Estimates, from a fitted model

For each compound: ML-estimated coefficient of linear thermal expansion [10⁻⁶/K]; ML-estimated average atomic volume [Å³]
BiDySO₆ | 10.1, 13.2
TaRb₃S₄ | 30.8, 32
SmSiNi | 11.3, 18.8
Ag₀.₇₉Ge₀.₂₁ | 21.8, 17.0
orthorhombic Li₀.₇Na₁.₃PtO₂ (Immm) | 20.8, 12.6
Zr0.03Hf0.97O2 | 6.2, 11.4
Lu₃In₅O₁₂ | 8.3, 13.2
YbSn₄ | 18.2, 27
Br₃LiO₁₃V₂ | 27.4, 14.1
CoO₃H₃ | 16.8, 7.5
LiDyS₂ | 16.8, 21
Ga4SiC4 | 8.3, 12.4
KLu(WS4)2 | 16.8, 25
Ni₂FeH₆ | 17.3, 5.9
Ca2ZnO4 | 12.7, 12.7
Sr₀.₉₉Ba₀.₀₁Dy₂Ge₂O₈ | 6.9, 14.3